Surrogate-model predictions

## TaSi2 (10-11) deposited on BaTe (100)
ML-r²SCAN+rVV10 results
remark: this method failed a lab check: work of separation
work of separation: 0.67 J/m^2